Surrogate-model predictions for real and hypothetical materials

| crystal | space group | functional | result |
|---|---|---|---|
| AgNiPO4 | C2 | ML-r²SCAN+U and HSE06 | electronic permittivity 3.27 |
| orthorhombic MnGa2IrO6 | No. 64 | ML-HSE06 | electronic permittivity 5.15 |
| orthorhombic BeZnP4 | No. 58 | ML-HSE06 | electronic permittivity 8.9 |
| Cu3SiO5 | Pmn21 | ML-PBE0 | electronic permittivity 3.83 |
| tetragonal Ga3AgTe5 | No. 122 | ML-r²SCAN and r²SCAN+rVV10 | electronic permittivity 9.7 |
| monoclinic AsO(PO4) | No. 15 | ML-HSE06 | electronic permittivity 3.05 |
| orthorhombic BaTm2NiO5 | No. 71 | ML-r²SCAN+U and HSE06 | electronic permittivity 4.09 |
| Na(O2)2 | P4/mbm | ML-HSE06 | electronic permittivity 2.70 |
| Ca2Zn(BiO3)2 | C2/m | ML-r²SCAN | electronic permittivity 4.91 |
| cubic germanium selenide (GeSe) | No. 198 | ML-r²SCAN and r²SCAN+rVV10 | electronic permittivity 12.6 |
| hexagonal SrTiSi3O9 | No. 188 | ML-r²SCAN | electronic permittivity by r2SCAN 3.09 |
| orthorhombic K2PdSe2 | No. 71 | ML-r²SCAN | electronic permittivity by r2SCAN 5.95 |
| Sn3N4 | Fd-3m | ML-r²SCAN | electronic permittivity 7.30 |
| tetragonal ordered NiSn0.5Ge0.5F6 | No. 88 | ML-HSE06 | electronic permittivity 2.24 |
| Ca2Ir(OH)8 | P21/c | ML-r²SCAN and HSE06 | electronic permittivity 3.05 |
| triclinic Y4ZnV3O12 | No. 2 | ML-HSE06 | electronic permittivity 4.83 |
| monoclinic RbPH2 | No. 15 | ML-r²SCAN | electronic permittivity 2.96 |
| trigonal BaB2O3F2 | No. 157 | ML-r²SCAN | electronic permittivity 2.65 |
| MnSe | Cmcm | ML-r²SCAN | electronic permittivity by r2SCAN 8.7 |
| cubic Co3Al2Si3O12 | No. 230 | ML-HSE06 | electronic permittivity 3.38 |
| orthorhombic strontium hexahydroxocuprate(II) (Sr2Cu(OH)6) | No. 25 | ML-HSE06 | electronic permittivity 2.90 |
| triclinic CdTi4(TaO4)6 | No. 2 | ML-r²SCAN | electronic permittivity by r2SCAN 5.51 |
| BeF2 | P42/mnm | ML-r²SCAN | electronic permittivity 1.89 |
| monoclinic NH4In4ClBr4 | No. 8 | ML-r²SCAN | electronic permittivity by r2SCAN 5.61 |
| monoclinic RbAgZrTe3 | No. 11 | ML-r²SCAN | electronic permittivity by r2SCAN 9.0 |
| orthorhombic AgBeInTe3 | No. 20 | ML-r²SCAN | electronic permittivity 8.7 |
| tetragonal lead metastannate (PbSnO3) | No. 87 | ML-r²SCANh | electronic permittivity 4.20 |
| monoclinic scandium oxyorthosilicate (Sc2SiO5) | No. 15 | ML-PBE0 | electronic permittivity 3.29 |
| triclinic ScTlCoBiO6 | No. 2 | ML-HSE06 | electronic permittivity 5.99 |
| Mg8In2Hg7Se14S4 | P-1 | ML-r²SCAN | electronic permittivity 6.24 |
| monoclinic Ca3TiNiPb3O12 | No. 14 | ML-r²SCAN | electronic permittivity 5.76 |
| AgCuF4 | C2/c | ML-r²SCAN and PBEsol+U | electronic permittivity 6.68 |